Estimated by a model fitted to DFT

Q: What does estimated hybrid DFT (HSE06) give for Li on Si's site next to Mg on Si's site in 4H-SiC (P63mc) (remark: shallow levels aren't counted)?
A: The transition level ε(4−/5−) measured down from the CBM is 0.18 eV.